## Ga$_{2}$Sb$_{3}$As$_{3}$O$_{18}$ [R3]
ML-r2SCAN results
ratio of bulk modulus to shear modulus: 1.8

## PaLaY$_{4}$Ge$_{4}$ [P4/mmm]
ML-r2SCAN results
ratio of bulk modulus to shear modulus: 1.6